Crystal  Space group  Method  Vibrational free energy (100 K) [meV/atom]
Cd₂CuBSe₄  No. 82  ML-DFT (r2SCAN)  28.1
Y₂Rb₃Cl₇  No. 12  ML-DFT (r2SCAN)  14.9
ordered ZnIn₀.₅Al₁.₅O₄  No. 148  ML-r²SCAN+rVV10  77.1
MoHg₂O₄  No. 15  ML-r²SCAN+rVV10  51.5
BaSn2P2  Pmn21  ML-DFT (r2SCAN)  22.0
BiTmS₃  No. 11  ML-r²SCAN+rVV10  26.0
CaSiB₂O₆  No. 148  ML-r²SCAN+U  109.6
ZnNiPr  No. 189  ML-DFT (r2SCAN)  14.5
RbH₂AsO₄  No. 43  ML-DFT (r2SCAN)  119.6
GaPd3  I4/mmm  ML-DFT (r2SCAN)  20.2
FeBr₃O₉  No. 12  ML-DFT (r2SCAN)  64.1
Ga₅Y₃O₁₂ garnet  -  ML-DFT (r2SCAN)  66.8
SrB₄O₇  No. 31  ML-DFT (r2SCAN)  119.3
Co₁₆Hf₆Ge₇  No. 156  ML-DFT (r2SCAN)  32.8
Al₂Sc₂Y₂Ba₄S₁₃  No. 14  ML-DFT (r2SCAN)  33.3
Ag₆Zn₆Y  No. 71  ML-DFT (r2SCAN)  15.3